Machine-learning estimates

formula; symmetry; functional; estimated E_gap [eV]
Cs2LaInSe4; P2/m, #10; ML-r2SCAN+rVV10; 1.21
K7Ag3; P-3m1, #164; ML-DFT (PBEsol); 0.00
Sr10Y2Co12Cu3Si15Rh8; Pmm2; ML-DFT (PBEsol); 0.00
Zr3Se4; Pm, #6; ML-r2SCAN+rVV10; 0.00